ML-r2SCANh predicts that TlTi8Nb8Sb7O48 (P1) has a predicted electronic band gap of 3.05 eV. ML-r²SCAN gives Cu₂BeSiTe₄ (I4̄) a predicted electronic band gap of 0.75 eV. ML-r2SCAN+rVV10 predicts that LiGeO2F (Pbca) has a predicted electronic band gap of 4.21 eV. ML-r²SCAN predicts that TlCa₂Mo₂ReO₁₂ (P2/c) has a predicted electronic band gap of 2.72 eV. ML-r²SCAN predicts that Sc4RhAl3 (P4/mmm) has a predicted electronic band gap of 0.00 eV. ML-r²SCAN predicts that Tl₃CTe₃Cl (Cc) has a predicted electronic band gap of 0.96 eV. ML-r²SCAN predicts that Ir2V4O9 (P-3c1) has a predicted electronic band gap of 0.07 eV. ML-r2SCAN+rVV10 predicts that Ca₃NTe (Cmcm) has a predicted electronic band gap of 0.00 eV. ML-r²SCAN predicts that SrY₂Ru₂ (I4/mmm) has a predicted electronic band gap of 0.00 eV. ML-GGA-PBEsol predicts that Pd6AlSnSi (P-6) has a predicted electronic band gap of 0.00 eV. ML-r²SCAN gives LaCaBe6 (P4/mmm) a predicted electronic band gap of 0.00 eV. ML-r²SCAN gives TaNb₄Al (C2/m) a predicted electronic band gap of 0.00 eV. ML-GGA-PBEsol gives Sc₂Mg₂Au₃ (R3̄m) a predicted electronic band gap of 0.00 eV. ML-r²SCAN gives HfTiNiSi2 (C2/m) a predicted electronic band gap of 0.00 eV. ML-r²SCAN predicts that Nb5Fe (P4/mmm) has a predicted electronic band gap of 0.00 eV. ML-r2SCAN+rVV10 predicts that CuSe (R3̄m) has a predicted electronic band gap of 0.00 eV.